ML-DFT (r2SCAN) gives CaGdAl₃PbO₈ (#174) (temp. 300 K) an isotopically pure lattice thermal conductivity of 3.5 W/(m K).
ML-r2SCAN+rVV10 gives AlInGaBS₄ (#7) (temp. 300 K) an isotopically pure lattice thermal conductivity of 3.3 W/(m K).